Estimates for ideal, clean interfaces

ML-estimated r2SCAN+rVV10 run on I4/mcm W5Si3(100) on Pnma Ca2Sn(100) (remark: this method failed a lab check: work of separation) finished: work of separation = 2.06 J m⁻²
ML-estimated r2SCAN+rVV10 run on cubic Co₂MnGa(100)/monoclinic Ni₃Sn₄(100) finished: work of separation = 3.56 J m⁻²
ML-estimated r2SCAN+rVV10 run on Fm-3m Al(100) on R3m KBrO3(11-20) (remark: this method failed a lab check: work of separation) finished: work of separation = 3.69 J m⁻²
ML-estimated r2SCAN+rVV10 run on Ir(001)/RhSi(110) stack (remark: this method has passed no lab check, and failed one on pairs that react) finished: work of separation = 4.43 J m⁻²